Estimates for ideal, clean interfaces

- Cu(111)/PbO(001) (litharge type): ML-estimated r²SCAN+rVV10 (remark: this method failed a lab check: a work of adhesion's change between two substrates) interface separation energy 0.8 J/m2